Predictions of a model fitted to DFT for materials that may not exist.

| crystal | symmetry | system | functional | remark | result |
|---|---|---|---|---|---|
| GaInFrF<sub>6</sub> | P3m1, trigonal | substitutional Mg on the Ga site | ML-HSE06 | further charges may be stable | (+1/0) defect level above the top of the valence band 0.59 eV |
| MoFrH<sub>2</sub>Cl<sub>8</sub> | P-1, triclinic | - | ML-r²SCAN+U+rVV10 | - | estimated energy band gap 1.01 eV |
| monolayer PbI2 on Nb2CS2 | - | - | ML-r²SCAN+rVV10 | - | work of adhesion W<sub>adh</sub> for rigid separation 0.21 J/m2 |
| Ti<sub>3</sub>CaBa<sub>2</sub>O<sub>9</sub> | Cmm2, orthorhombic | - | ML-r²SCAN | - | estimated energy band gap 2.34 eV |
| VTl<sub>2</sub>KCl<sub>6</sub> | P2<sub>1</sub>, monoclinic | - | ML-r²SCAN+U+rVV10 | - | ΔH<sub>f</sub> -1.54 eV per atom |
| ScSiS3 | P-31m | Si vacancy, in the growth that favours it most | ML-r²SCAN+rVV10 with HSE06 band edges | further charges may be stable | E<sub>form</sub> (E<sub>F</sub> at midgap) 2.39 eV |
| Al<sub>3</sub>Y<sub>6</sub>La<sub>2</sub> | R-3c, rhombohedral | - | ML-r²SCAN | - | ω<sub>p</sub> 1.65 eV |
| BiSr on amorphous ZrO2 | - | - | ML-r²SCAN | a learned potential made the glass; this method failed a lab check | effective work function of the metal on the dielectric 3.61 eV |